BaAu2P4(011)/MgV2O6(10-1) by ML-r2SCAN+rVV10 with HSE06 band edges => E_v(BaAu2P4) - E_v(MgV2O6) 3.31 eV